Formula, Symmetry, Functional, ρ(300 K) [μΩ cm]
La4NdRu4V2P2O6, I4/mmm, ML-GGA-PBEsol, 47